Wherever a method is named below, the value is a machine-learned estimate of what it would give, not a calculation or measurement. Some random noise has been added.

When Se substituting for Ge at the interface between TaSi₂ and Ge(111) (remark: an idealized interface) is treated with ML-DFT (r2SCAN), the interfacial segregation energy is -1.6 eV.
The ML-DFT (r2SCAN) value of the segregation energy (best interface site versus semiconductor bulk, negative values favour pile-up) for RuO₂ on Si(110) with the Cl interstitial at the interface (remark: an idealized interface) is -4.76 eV.
Applied to the Zr interstitial at the interface of Y₅Ge₃ on Si(111) (remark: an idealized interface), ML-DFT (r2SCAN) gives the segregation energy (minimum dopant energy over interface sites minus its energy within the semiconductor) as -1.8 eV.
Result for Al on a host lattice site at an interface site in the amorphous Ta₀.₇La₀.₃O₂.₂/Si(001) stack (remark: an idealized interface; a learned potential made the glass), ML-DFT (r2SCAN) level, segregation energy (energy change on moving the dopant from inside the semiconductor to its most stable interface site): -0.8 eV.
At the ML-DFT (r2SCAN) level, the bulk-to-interface segregation energy for one Hf atom in an interstitial position at the junction of Ca and Si(001) (remark: an idealized interface) is -1.5 eV.
Question: For LaIr₂ on Ge(001) with the B_Ge substitutional defect at the interface (remark: an idealized interface), what is the bulk-to-interface segregation energy in ML-DFT (r2SCAN)? Answer: -1.0 eV.
Q: What is the ML-DFT (r2SCAN) minimum segregation energy (interface minus semiconductor interior, at the most favourable site) for the V₃Ge/Si(110) heterointerface hosting the Na_i defect (remark: an idealized interface)? A: -1.4 eV.
